Within ML-r2SCAN+rVV10, the radium sulfide Ra2S3 (I41md) is found to have an electron effective mass in the ab plane of 0.61 mₑ. the potassium rubidium protactinium chloride KRbPaCl6 (P63mc) was studied in ML-r2SCAN+rVV10, where its electron effective mass in the ab plane equals 34 mₑ. Within ML-r2SCAN+U, the titanium indium fluoride TiIn2F4 (I4/mmm) is found to have an electron effective mass in the ab plane of 0.50 mₑ. Within ML-r2SCAN, K2ZnSc4N4H20 (I41/a) is found to have an electron effective mass in the ab plane of 1.52 mₑ. the calcium lead hafnium oxide Ca3PbHf2O9 (P-3m1) was studied in ML-r2SCAN, where its electron effective mass in the ab plane equals 0.60 mₑ. Within ML-r2SCAN+rVV10, the rubidium copper iodide RbCuI2 (R-3m) is found to have an electron effective mass in the ab plane of 0.46 mₑ. the silver titanium oxide Ag4Ti3O8 (R32) was studied in ML-r2SCAN+U, where its electron effective mass in the ab plane equals 1.20 mₑ. K11EuMgGa3Bi6Sb2 (P-4m2) was studied in ML-r2SCAN+rVV10, where its electron effective mass in the ab plane equals 0.33 mₑ. Within ML-r2SCAN+rVV10, the rubidium lithium cadmium sulfide RbLiCdS2 (I-4m2) is found to have an electron effective mass in the ab plane of 0.289 mₑ. Within ML-r2SCAN+rVV10, RaCdPoO (P63mc) is found to have an electron effective mass in the ab plane of 0.074 mₑ. the potassium thallium cadmium chloride KTlCdCl6 (P312) was studied in ML-r2SCAN+rVV10, where its electron effective mass in the ab plane equals 0.92 mₑ. RbTlTiF6 (P-31c) was studied in ML-r2SCAN, where its electron effective mass in the ab plane equals 25.0 mₑ.